| Compound | Space group | Case | Method | Result |
|---|---|---|---|---|
| Ba2SiOF6 | Cc | at 300 K | ML-r2SCAN | median heat-carrier MFP 9.9 nm |
| orthorhombic Fe5Ge2Te2 | Immm | - | ML-r2SCAN | largest local moment 2.89 μB |